Estimated by a model fitted to DFT

[ML-hybrid DFT (HSE06)] InGaZnO4 (P2/m), Sn on Ga's site next to Ta on Zn's site, an ordered alloy: pairing energy for n-type limit, E_F = E_c (isolated defects minus complex) = -0.23 eV
[ML-hybrid DFT (HSE06)] α-quartz SiO2, Li_i-O_i associate: pairing energy for Li_i• + O_i′ → (Li_i-O_i)× (isolated defects minus complex) = 1.67 eV
[ML-predicted hybrid DFT (HSE06)] HfSiO4 (I4_1/amd, tetragonal), Ag_Si-Fe_Hf associate: pairing energy for Ag_Si× + Fe_Hf• → (Ag_Si-Fe_Hf)• (isolated defects minus complex) = 0.87 eV
[surrogate hybrid DFT (HSE06)] zinc-blende GaAs, Be_Ga-Nb_Ga associate: pairing energy for Be_Ga′ + Nb_Ga• → (Be_Ga-Nb_Ga)× (isolated defects minus complex) = 0.3 eV
[surrogate hybrid DFT (HSE06)] C (Fd-3m, cubic), Sb_C-Co_i associate: pairing energy for neutral pair from neutral constituents (isolated defects minus complex) = 2.48 eV
[surrogate hybrid DFT (HSE06)] rhombohedral LaAlO3, B_Al-Sc_Al associate: pairing energy for B_Al× + Sc_Al× → (B_Al-Sc_Al)× (isolated defects minus complex) = 0.19 eV
[ML-predicted hybrid DFT (HSE06)] 4H-SiC, Na_Si-Fe_i associate: pairing energy for neutral pair from neutral constituents (isolated defects minus complex) = 3.53 eV
[ML-predicted hybrid DFT (HSE06)] zincite (ZnO), P_Zn-Si_Zn associate: pairing energy for n-type limit, E_F = E_c (isolated defects minus complex) = -0.79 eV
[ML-hybrid DFT (HSE06)] cubic GaP, La_Ga-Li_i associate: pairing energy for E_F = E_v + E_g/2 (isolated defects minus complex) = 0.18 eV
[ML-hybrid DFT (HSE06)] α-Al2O3 (R-3c, rhombohedral), Sn_Al-Na_i associate: pairing energy for Sn_Al• + Na_i• → (Sn_Al-Na_i)•• (isolated defects minus complex) = -0.35 eV
[estimated hybrid DFT (HSE06)] diamond cubic Si (Fd-3m, cubic), In_Si-N_i associate: pairing energy for In_Si′ + N_i× → (In_Si-N_i)′ (isolated defects minus complex) = 0.47 eV
[ML-hybrid DFT (HSE06)] bixbyite In2O3 (Ia-3, cubic), Fe_In-Sn_In associate: pairing energy for Fe_In× + Sn_In• → (Fe_In-Sn_In)• (isolated defects minus complex) = 0.01 eV
[estimated hybrid DFT (HSE06)] wurtzite BeO (P6_3mc, hexagonal), Hf_Be-P_O associate: pairing energy for Hf_Be•• + P_O••• → (Hf_Be-P_O)••••• (isolated defects minus complex) = -1.94 eV
[ML-predicted hybrid DFT (HSE06)] cubic InP (F-43m, cubic), Si_In-N_i associate: pairing energy for Si_In• + N_i′ → (Si_In-N_i)× (isolated defects minus complex) = 1.05 eV
[ML-hybrid DFT (HSE06)] Si2N2O (Cmc2_1, orthorhombic), La_Si-Ni_Si associate: pairing energy for E_F = E_v + E_g/2 (isolated defects minus complex) = -0.35 eV
[ML-hybrid DFT (HSE06)] Cu2O (Pn-3m, cubic), Na_Cu-Nb_Cu associate: pairing energy for Na_Cu× + Nb_Cu• → (Na_Cu-Nb_Cu)• (isolated defects minus complex) = 0.23 eV
[ML-hybrid DFT (HSE06)] hexagonal La2O3, Y_La-Zn_La associate: pairing energy for Y_La× + Zn_La× → (Y_La-Zn_La)× (isolated defects minus complex) = 0.15 eV
[ML-predicted hybrid DFT (HSE06)] rutile SnO2 (P42/mnm), C on O's site next to N on O's site: pairing energy for C_O••••• + N_O× → (C_O-N_O)••••• (isolated defects minus complex) = 3.01 eV
[ML-hybrid DFT (HSE06)] c-BN, Al_B-Sr_B associate: pairing energy for neutral pair from neutral constituents (isolated defects minus complex) = 0.24 eV
[ML-hybrid DFT (HSE06)] diamond-cubic Ge (Fd-3m, cubic), Bi_Ge-Cl_i associate: pairing energy for neutral pair from neutral constituents (isolated defects minus complex) = 0.41 eV
[ML-estimated hybrid DFT (HSE06)] 2H-MoS2 (P63/mmc), Br on S's site next to Zr on Mo's site: pairing energy for neutral pair from neutral constituents (isolated defects minus complex) = 2.47 eV
[ML-estimated hybrid DFT (HSE06)] sphalerite ZnSe, Be_Zn-V_Se associate: pairing energy for p-type limit, E_F = E_v (isolated defects minus complex) = 0.2 eV
[ML-predicted hybrid DFT (HSE06)] monoclinic HfO2, Ta_Hf-Li_i associate: pairing energy for neutral pair from neutral constituents (isolated defects minus complex) = 0.82 eV
[estimated hybrid DFT (HSE06)] alpha-CaF2, Cd_Ca-O_F associate: pairing energy for n-type limit, E_F = E_c (isolated defects minus complex) = -0.56 eV
[ML-estimated hybrid DFT (HSE06)] beta-Si3N4 (P63/m), Ga on N's site next to La on Si's site: pairing energy for Ga_N••• + La_Si• → (Ga_N-La_Si)•••• (isolated defects minus complex) = 3.95 eV
[ML-predicted hybrid DFT (HSE06)] alpha-SnO (P4/nmm, tetragonal), Ge_Sn-Sc_Sn associate: pairing energy for E_F = E_v + E_g/2 (isolated defects minus complex) = 0.04 eV
[ML-hybrid DFT (HSE06)] monoclinic ZrO2, B_Zr-Co_i associate: pairing energy for B_Zr′ + Co_i•• → (B_Zr-Co_i)• (isolated defects minus complex) = 1.79 eV
[estimated hybrid DFT (HSE06)] anatase (TiO2), Al-for-Ti substitution adjacent to a vanadium interstitial: pairing energy for neutral pair from neutral constituents (isolated defects minus complex) = 3.04 eV
[ML-predicted hybrid DFT (HSE06)] zinc telluride (F-43m), substitutional potassium impurity at the zinc site adjacent to a tellurium-site vacancy: pairing energy for n-type limit, E_F = E_c (isolated defects minus complex) = 0.93 eV
[ML-estimated hybrid DFT (HSE06)] HfZrO4 (Pc), La on Zr's site next to Ti on Zr's site, an ordered alloy: pairing energy for La_Zr× + Ti_Zr× → (La_Zr-Ti_Zr)× (isolated defects minus complex) = 0.35 eV
[surrogate hybrid DFT (HSE06)] CuAu-I ordered InGaAs2, Mg_Ga-N_As associate, long-range-ordered alloy: pairing energy for Mg_Ga′ + N_As× → (Mg_Ga-N_As)′ (isolated defects minus complex) = 0.76 eV
[ML-estimated hybrid DFT (HSE06)] zinc-blende GaSb (F-43m), Sn on Ga's site next to Sn on Ga's site: pairing energy for Sn_Ga• + Sn_Ga• → (Sn_Ga-Sn_Ga)•• (isolated defects minus complex) = -0.23 eV